Estimated by a model fitted to DFT

crystal  space group  system  functional  remark  result
wurtzite gallium nitride  -  chromium interstitial next to sulfur on the nitrogen site  ML-predicted DFT-HSE06  -  E_bind (positive if bound) for (S(N)-Cr(i))^•• formed from S(N)^• + Cr(i)^• -0.64 eV
zinc blende indium phosphide  F-43m  zirconium on the indium site next to nitrogen on the phosphorus site  surrogate DFT-HSE06  -  E_bind (positive if bound) for (N(P)-Zr(In))^• formed from N(P)^× + Zr(In)^• 0.06 eV
anatase titanium dioxide  I4_1/amd  oxygen-on-titanium antisite defect next to germanium on the titanium site  ML-DFT-HSE06  -  E_bind (positive if bound) for (Ge(Ti)-O(Ti))′′ formed from Ge(Ti)^× + O(Ti)′′ 0.24 eV
monoclinic ZrO2  P21/c  Ti on Zr's site next to interstitial Cu  surrogate DFT-HSE06  shallow levels aren't counted  (−/2−) charge transition level below the CBM 0.25 eV
α-quartz SiO2  P3221  Cu on Si's site next to a vacancy of O  ML-estimated DFT-HSE06  shallow levels aren't counted  (−/2−) charge transition level above the VBM 5.23 eV
HfSiO4  I41/amd  B on Si's site next to Zr on Si's site  estimated DFT-HSE06  shallow levels aren't counted  (2+/+) charge transition level above the VBM 0.07 eV
diamond cubic silicon  Fd-3m  iron interstitial next to the beryllium interstitial  surrogate DFT-HSE06  shallow levels aren't counted  (2+/+) charge transition level above the VBM 0.02 eV
zinc blende aluminum arsenide  -  vanadium diffusing interstitially, +1 charge state  ML-predicted DFT-HSE06  -  migration barrier 1.22 eV
zinc blende ZnS  -  hydrogen interstitial next to hafnium on the zinc site  ML-estimated DFT-HSE06  shallow levels aren't counted  (+/0) charge transition level above the VBM 3.06 eV
cuprite copper(I) oxide  -  nitrogen diffusing interstitially, +3 charge state  surrogate DFT-r2SCAN  -  migration barrier 0.97 eV
rutile SnO2  P42/mnm  Sb on Sn's site next to Se on O's site  ML-estimated DFT-HSE06  -  E_bind (positive if bound) for E_F at the CBM 0.02 eV
B1 magnesium oxide  -  boron on the magnesium site next to arsenic on the oxygen site  estimated DFT-HSE06  -  E_bind (positive if bound) for (As(O)-B(Mg))′′ formed from As(O)′ + B(Mg)′ 2.12 eV